ML estimates for known or invented materials (not calculations):

LiCu5Ta2Te8 (P-4m2)
functional: ML-DFT (r2SCAN)
vibrational free energy at 298 K: -43 meV atom⁻¹

Sr3Pt (I4/mmm)
functional: ML-DFT (r2SCAN)
vibrational free energy at 298 K: -77 meV atom⁻¹

AlLaSr2S5 (Fdd2)
functional: ML-DFT (r2SCAN)
vibrational free energy at 298 K: -14 meV atom⁻¹

TaScS2O2 (P3)
functional: ML-DFT (r2SCAN)
vibrational free energy at 298 K: 23 meV atom⁻¹

Mn4Be3Si3O12Se (P-43n)
functional: ML-r2SCAN+U
vibrational free energy at 298 K: 67 meV atom⁻¹

Ga5AgS8 (F-43m)
functional: ML-DFT (r2SCAN)
vibrational free energy at 298 K: -6 meV atom⁻¹

Mg3In2S6 (R3)
functional: ML-r2SCAN+rVV10
vibrational free energy at 298 K: -4 meV atom⁻¹

Ca5Bi4B12Te8S21 (R3m)
functional: ML-DFT (r2SCAN)
vibrational free energy at 298 K: 12 meV atom⁻¹